K2PbSe2 [P21/c, monoclinic]; ML-DD-r2SCANH with spin-orbit coupling; energy by which the lowest direct gap exceeds the band gap with the DD-r2SCANH functional 0.030 eV
Ca3MgSe6Zn2 [Pmn21, orthorhombic]; ML-DD-r2SCANH with spin-orbit coupling; energy by which the lowest direct gap exceeds the band gap with the DD-r2SCANH functional 0.000 eV
LiSb2RuSe2 [P-1]; ML-DD-r2SCANH with spin-orbit coupling; energy by which the lowest direct gap exceeds the band gap with the DD-r2SCANH functional 0.127 eV
AgAsHgNiS4 [I-4, tetragonal]; ML-DD-r2SCANH with spin-orbit coupling; energy by which the lowest direct gap exceeds the band gap with the DD-r2SCANH functional 0.023 eV
AsO4RbRu [P212121, orthorhombic]; ML-DD-r2SCANH with spin-orbit coupling; energy by which the lowest direct gap exceeds the band gap with the DD-r2SCANH functional 0.018 eV
Sc3Al5O12 [Ia-3d]; ML-DD-r2SCANH; energy by which the lowest direct gap exceeds the band gap with the DD-r2SCANH functional 0.014 eV
nickel orthosilicate (Ni2SiO4) [Pnma, orthorhombic]; ML-DD-r2SCANH; energy by which the lowest direct gap exceeds the band gap with the DD-r2SCANH functional 0.033 eV
Mg4N4Zr [P-1, triclinic]; ML-DD-r2SCANH with spin-orbit coupling; energy by which the lowest direct gap exceeds the band gap with the DD-r2SCANH functional 0.096 eV
CsO8Se2Y [P-3, trigonal]; ML-DD-r2SCANH with spin-orbit coupling; energy by which the lowest direct gap exceeds the band gap with the DD-r2SCANH functional 0.067 eV
ZnRe6Te8PbCl6 [P3]; ML-DD-r2SCANH with spin-orbit coupling; energy by which the lowest direct gap exceeds the band gap with the DD-r2SCANH functional 0.059 eV
CsCu3S2 [C2/m, monoclinic]; ML-DD-r2SCANH with spin-orbit coupling; energy by which the lowest direct gap exceeds the band gap with the DD-r2SCANH functional 0.023 eV
AlBe2LiO4 [R-3m, rhombohedral]; ML-DD-r2SCANH with spin-orbit coupling; energy by which the lowest direct gap exceeds the band gap with the DD-r2SCANH functional 0.048 eV
Mg3Mo3O16V2 [P1, triclinic]; ML-DD-r2SCANH with spin-orbit coupling; energy by which the lowest direct gap exceeds the band gap with the DD-r2SCANH functional 0.037 eV
C2GeO6 [Pa-3, cubic]; ML-DD-r2SCANH with spin-orbit coupling; energy by which the lowest direct gap exceeds the band gap with the DD-r2SCANH functional 0.020 eV
La6MoO12 [R-3, rhombohedral]; ML-DD-r2SCANH with spin-orbit coupling; energy by which the lowest direct gap exceeds the band gap with the DD-r2SCANH functional 0.037 eV
GeHfO6Sc2 [R3m, rhombohedral]; ML-DD-r2SCANH with spin-orbit coupling; energy by which the lowest direct gap exceeds the band gap with the DD-r2SCANH functional 0.158 eV
Sb2W3O10(TeO3)2 [C2/c]; ML-DD-r2SCANH with spin-orbit coupling; energy by which the lowest direct gap exceeds the band gap with the DD-r2SCANH functional 0.052 eV
FNb2O6RbSr [Immm, orthorhombic]; ML-DD-r2SCANH with spin-orbit coupling; energy by which the lowest direct gap exceeds the band gap with the DD-r2SCANH functional 0.576 eV
antimony(III) oxide (Sb2O3) [Cmcm, orthorhombic]; ML-DD-r2SCANH with spin-orbit coupling; energy by which the lowest direct gap exceeds the band gap with the DD-r2SCANH functional 0.185 eV
LiLaTe2 [P42/m]; ML-DD-r2SCANH with spin-orbit coupling; energy by which the lowest direct gap exceeds the band gap with the DD-r2SCANH functional 0.023 eV
CaIn2O6Sn [Ibca, orthorhombic]; ML-DD-r2SCANH with spin-orbit coupling; energy by which the lowest direct gap exceeds the band gap with the DD-r2SCANH functional 0.017 eV
CuTeF6 [C2/c]; ML-DD-r2SCANH; energy by which the lowest direct gap exceeds the band gap with the DD-r2SCANH functional 0.053 eV
Al6MoO12 [R-3]; ML-DD-r2SCANH with spin-orbit coupling; energy by which the lowest direct gap exceeds the band gap with the DD-r2SCANH functional 0.050 eV
Cs5S3 [I4/m, tetragonal]; ML-DD-r2SCANH with spin-orbit coupling; energy by which the lowest direct gap exceeds the band gap with the DD-r2SCANH functional 0.081 eV
RuSbS [P21/c]; ML-DD-r2SCANH with spin-orbit coupling; energy by which the lowest direct gap exceeds the band gap with the DD-r2SCANH functional 0.161 eV
InSnBSe5 [C2/m]; ML-DD-r2SCANH with spin-orbit coupling; energy by which the lowest direct gap exceeds the band gap with the DD-r2SCANH functional 0.202 eV
Ba2Dy2O5 [P1]; ML-DD-r2SCANH with spin-orbit coupling (remark: 4f levels left out); energy by which the lowest direct gap exceeds the band gap with the DD-r2SCANH functional 0.022 eV
CrNaP2S6 [P21/c, monoclinic]; ML-DD-r2SCANH with spin-orbit coupling; energy by which the lowest direct gap exceeds the band gap with the DD-r2SCANH functional 0.027 eV
AsI3Ra3 [I4132, cubic]; ML-DD-r2SCANH with spin-orbit coupling; energy by which the lowest direct gap exceeds the band gap with the DD-r2SCANH functional 0.005 eV
Nb8O32TiY7 [C2, monoclinic]; ML-DD-r2SCANH with spin-orbit coupling; energy by which the lowest direct gap exceeds the band gap with the DD-r2SCANH functional 0.036 eV
F6Li3Sc [R3, rhombohedral]; ML-DD-r2SCANH; energy by which the lowest direct gap exceeds the band gap with the DD-r2SCANH functional 0.026 eV
MgO6Sn2U [P21/c, monoclinic]; ML-DD-r2SCANH with spin-orbit coupling; energy by which the lowest direct gap exceeds the band gap with the DD-r2SCANH functional 0.031 eV